At the ML-r2SCAN+rVV10 with HSE06 band edges level, monolayer SnSe2 on Tl(0001) (remark: this method failed a lab check) shows an electron Schottky barrier of 0.04 eV.

At the ML-DFT-r2SCAN level, Ag1 Bi5 S8 in No. 12 shows an E_form of -0.36 eV per atom.

At the ML-DFT-r2SCAN level, Cd2 Ge2 In1 N6 Sc1 in No. 4 shows an E_form of -0.42 eV per atom.

According to ML-r2SCAN+rVV10, amorphous Ge24Se60Te16 (remark: a learned potential made the glass) has an energy of formation from the elements of -0.12 eV per atom.

According to ML-r2SCAN+rVV10, ZrSe3 in Cmcm has a hole effective mass mp* of 0.61 m_0.

At the ML-DFT-r2SCAN level, Mg6 Pd1 Pt1 in No. 166 shows a bulk modulus B0 of 67 GPa.

At the ML-DFT-r2SCAN level, the amorphous SiO₂/Y₃Co interface (remark: a learned potential made the glass) shows an unrelaxed W_sep of 3.09 J/m².

According to ML-DFT-HSE06, B3 Sb1 Se6 in No. 162 has an estimated energy gap of 1.77 eV.

At the ML-r2SCAN with HSE06's shift level, glassy SiLaNaOx (Si:La:Na = 43:38:19) (remark: a learned potential made the glass; this method failed a lab check) shows an estimated Tauc optical gap of 6.12 eV.

At the ML-r2SCANh level, Mo2 N5 Y1 in No. 63 shows an optical dielectric constant of 9.7.

At the ML-r2SCAN+rVV10 level, BiOBr monolayer in contact with TaS₂ shows an unrelaxed work of adhesion of 0.23 J/m².

At the ML-r2SCAN+rVV10 level, amorphous Ga39Ge29Mg18Pb14 oxide (remark: a learned potential made the glass) shows a density ρ of 5.13 g/cm3.